Crystal; Symmetry; System; Method; Surface energy [J/m²]
PrPd4Ag; P4/mmm; (110) surface; ML-r2SCAN; 1.3